Q: What does ML-r²SCAN give for NiRh2Zn4 (space group I4/mmm, no. 139)?
A: The plasma frequency is 4.29 eV.

Q: What does ML-r²SCAN give for Nd2Al2V3Ge6C (space group P3m1)?
A: The r2SCAN plasma frequency is 2.15 eV.

Q: What does ML-r²SCAN give for MgV4Se8 (space group C2/m, no. 12)?
A: The plasma frequency is 0.82 eV.

Task: estimate the ML-r²SCAN result for La6RuPt5 (space group Cmmm, no. 65).
Answer: plasma frequency 4.53 eV